According to ML-r2SCAN, non-crystalline Al0.7Si0.2Ta0.1O1.7 (remark: a learned potential made the glass) has a formation energy per atom (ΔEf) of -3.05 eV/atom.